Surrogate-model predictions

Compound; Theory; Remark; Result
pentavanadium trisilicide (100) [I4/mcm]/lead sulfide (100) [Fm-3m]; estimated r2SCAN+rVV10; this method failed a lab check: work of separation; ideal work of separation (W_sep) 2.62 J/m²
cerium(001) coating on zinc blende-type silicon carbide (110); estimated r2SCAN+rVV10; this method failed its lab check; separation work 3.2 J/m²
platinum(II) sulfide (001) [P4₂/mmc]/strontium peroxide (001) [I4/mmm]; estimated r2SCAN+rVV10; -; ideal work of separation (W_sep) 0.36 J/m²
copper(001) coating on lanthanum hexaboride (111); estimated r2SCAN+rVV10; this method has passed no lab check, and failed one on pairs that react; separation work 2.15 J/m²
P63/mmc Cd(10-11) on Fmmm Rb2P3(111); estimated r2SCAN+rVV10; this method failed a lab check: work of separation; ideal work of separation (W_sep) 0.53 J/m²
LiPd(10-10) [P-6m2]/ditantalum boride (101) [I4/mcm]; estimated r2SCAN+rVV10; -; ideal work of separation (W_sep) 3.97 J/m²
RbSmS₂(10-14) [R-3m]/RbLuS₂(10-14) [R-3m]; estimated r2SCAN+rVV10; -; ideal work of separation (W_sep) 1 J/m²
diplatinum silicide (101) [I4/mmm]/Nb₃Se₄(10-10) [P6₃/m]; estimated r2SCAN+rVV10; -; ideal work of separation (W_sep) 1.54 J/m²
P4/nmm BiOCl(001) on I4/mcm AgAuF4(100); estimated r2SCAN+rVV10; -; ideal work of separation (W_sep) 0.27 J/m²
niobium-tin(100) [Pm-3n]/barium selenide (100) [Fm-3m]; estimated r2SCAN+rVV10; this method failed a lab check: work of separation; ideal work of separation (W_sep) 1.02 J/m²
titanium monoboride (001) [Pnma]/PdCu₃(110) [Pm-3m]; estimated r2SCAN+rVV10; -; ideal work of separation (W_sep) 3.85 J/m²
thallium(0001) [P6₃/mmc]/dinickel boride (110) [I4/mcm]; estimated r2SCAN+rVV10; -; ideal work of separation (W_sep) 2.4 J/m²
P4/mmm TiAl(001) on P63/mcm Mn5Ge3(10-10); estimated r2SCAN+rVV10; -; ideal work of separation (W_sep) 3.83 J/m²
aluminum(001) coating on yttrium orthovanadate (100); estimated r2SCAN+rVV10; this method failed a lab check: a work of adhesion's change between two substrates; separation work 0.78 J/m²
dimolybdenum nitride (001) [I4₁/amd]/diyttrium carbide (10-14) [R-3m]; estimated r2SCAN+rVV10; -; ideal work of separation (W_sep) 2.43 J/m²
Fd-3m Gd2Sn2O7(110) on F-43m AlSb(110); estimated r2SCAN+rVV10; -; ideal work of separation (W_sep) 0.94 J/m²
bismuth ruthenate (100) [Fd-3m]/zirconium disilicide (010) [Cmcm]; estimated r2SCAN+rVV10; -; ideal work of separation (W_sep) 3.58 J/m²
Pm-3m CoAl(110) on Fm-3m PbF2(110); estimated r2SCAN+rVV10; this method failed a lab check: work of separation; ideal work of separation (W_sep) 1.24 J/m²
tantalum digermanide (10-11) [P6₂22]/TbMg(111) [Pm-3m]; estimated r2SCAN+rVV10; -; ideal work of separation (W_sep) 2.79 J/m²
Ag₂BaSnSe₄(010) [I222]/silver(III) oxide (110) [Fdd2]; estimated r2SCAN+rVV10; -; ideal work of separation (W_sep) 1.7 J/m²
tungsten(100) [Im-3m]/Ca₄P₂O(001) [I4/mmm]; estimated r2SCAN+rVV10; this method failed a lab check: work of separation; ideal work of separation (W_sep) 2.03 J/m²
Mn₂Au(001) [I4/mmm]/Ta₃Al₂C(100) [P4₁32]; estimated r2SCAN+rVV10; -; ideal work of separation (W_sep) 3.96 J/m²
silver(001) coating on Si-terminated titanium silicon carbide (0001); estimated r2SCAN+rVV10; this method has passed no lab check, and failed one on pairs that react; separation work 2.25 J/m²
magnesium bromide (0001) [P-3m1]/SrMg₂As₂(0001) [P-3m1]; estimated r2SCAN+rVV10; -; ideal work of separation (W_sep) 0.24 J/m²